Surrogate-model predictions

ML-predicted r2SCAN+rVV10 predicts that Ti2InN(0001) on CdP2(100) (remark: this method failed a lab check: work of separation) has an interface separation energy of 2.46 J/m2.